Estimated by a model fitted to DFT

Q: What does ML-HSE06 give for a pair made of Sb-site N and Sb-site O in gallium antimonide (GaSb)?
A: The binding energy (positive if they attract) (Fermi level at mid-gap) is 0.36 eV.

Q: What does ML-HSE06 give for a pair made of Al-site Fe and O-site P in sapphire (alumina)?
A: The binding energy (positive if they attract) (Fermi level at the valence band's top) is -0.68 eV.

Task: estimate the estimated HSE06 result for Sn on Ga's site next to interstitial Co in zinc-blende GaAs (F-43m).
Answer: binding energy (positive if they attract) (Sn_Ga(+1) + Co_i(+1) → Sn_Ga–Co_i(+2)) -0.41 eV

Q: What does ML-predicted r2SCAN give for Zr migration by the vacancy mechanism in CoSi2 (Fm-3m) (fluorite-type, on Si's site, paired with a vacancy of Si)?
A: The migration barrier is 2.06 eV.

Q: What does ML-HSE06 give for a pair made of Si-site Sc and Si-site Ta in beta-silicon nitride?
A: The binding energy (positive if they attract) (Fermi level at mid-gap) is 0.73 eV.

Q: What does surrogate HSE06 give for a pair made of Al-site Ge and Al-site Sr in aluminum nitride (AlN) (remark: shallow levels aren't counted)?
A: The transition level above valence band (+2/+1) is 0.31 eV.

Task: estimate the estimated r2SCAN result for Al migration by the interstitial mechanism in HfO2 (P21/c) (monoclinic, charge +1).
Answer: migration barrier 2.54 eV

Q: What does surrogate HSE06 give for a pair made of O-site C and O-site N in hexagonal lanthanum oxide (P-3m1)?
A: The binding energy (positive if they attract) (C_O(+6) + N_O(-1) → C_O–N_O(+5)) is 2.66 eV.

Q: What does ML-predicted HSE06 give for a pair made of an O vacancy and the Li interstitial in beta-gallium oxide?
A: The binding energy (positive if they attract) (between neutral defects) is 0.17 eV.

Task: estimate the ML-predicted HSE06 result for Pt on Si's site next to interstitial Cu in diamond cubic Si (Fd-3m).
Answer: binding energy (positive if they attract) (Fermi level at the valence band's top) 0.05 eV

Q: What does ML-HSE06 give for a pair made of B-site Si and B-site Ta in zinc-blende boron nitride?
A: The binding energy (positive if they attract) (Si_B(0) + Ta_B(-1) → Si_B–Ta_B(-1)) is 1.97 eV.

Task: estimate the ML-estimated HSE06 result for Se on O's site next to interstitial Fe in HfZrO4 (Pc) (an ordered alloy) (remark: shallow levels aren't counted).
Answer: transition level above valence band (0/-2) 5.17 eV

Q: What does ML-estimated HSE06 give for a pair made of the F interstitial and a native O interstitial in low quartz (silica) (remark: shallow levels aren't counted)?
A: The transition level above valence band (+1/0) is 0.61 eV.

Q: What does ML-estimated HSE06 give for a pair made of Si-site In and the O interstitial in 4H-silicon carbide (remark: shallow levels aren't counted)?
A: The transition level above valence band (0/-1) is 1.32 eV.

Task: estimate the ML-predicted HSE06 result for a pair made of a native Ga interstitial and a native N interstitial in gallium nitride (GaN).
Answer: binding energy (positive if they attract) (Ga_i(+1) + N_i(-1) → Ga_i–N_i(0)) 2.43 eV

Q: What does ML-predicted HSE06 give for a pair made of Zn-site Ta and Zn-site Ta in zinc-blende ZnS?
A: The binding energy (positive if they attract) (between neutral defects) is 0.85 eV.

Task: estimate the ML-estimated HSE06 result for a pair made of As-site S and a native As interstitial in cubic boron arsenide.
Answer: binding energy (positive if they attract) (Fermi level at the conduction band's bottom) 1.5 eV

Q: What does estimated HSE06 give for a pair made of O-site S and In-site Si in bixbyite indium oxide (Ia-3) (remark: shallow levels aren't counted)?
A: The transition level below conduction band (+5/+3) is 1.79 eV.

Task: estimate the ML-estimated HSE06 result for a pair made of Ga-site La and the Mn interstitial in gallium phosphide (GaP).
Answer: binding energy (positive if they attract) (La_Ga(0) + Mn_i(0) → La_Ga–Mn_i(0)) 0.19 eV

Task: estimate the surrogate HSE06 result for a pair made of Ca-site Si and Ca-site Y in fluorite calcium fluoride.
Answer: binding energy (positive if they attract) (between neutral defects) 1.19 eV

Q: What does ML-HSE06 give for a pair made of W-site Hf and the O interstitial in 2H-tungsten disulfide (P6_3/mmc)?
A: The binding energy (positive if they attract) (Hf_W(-1) + O_i(0) → Hf_W–O_i(-1)) is 0.54 eV.

Q: What does ML-predicted HSE06 give for a pair made of substitutional N and substitutional O in germanium (Ge)?
A: The binding energy (positive if they attract) (N_Ge(0) + O_Ge(0) → N_Ge–O_Ge(0)) is 2.18 eV.

Task: estimate the ML-estimated HSE06 result for interstitial Ni next to interstitial Zr in monoclinic ZrO2 (P21/c).
Answer: binding energy (positive if they attract) (Ni_i(0) + Zr_i(+1) → Ni_i–Zr_i(+1)) 0.61 eV

Task: estimate the surrogate r2SCAN result for migration of the I interstitial in orthorhombic yttrium fluoride (charge state +1).
Answer: migration barrier 0.85 eV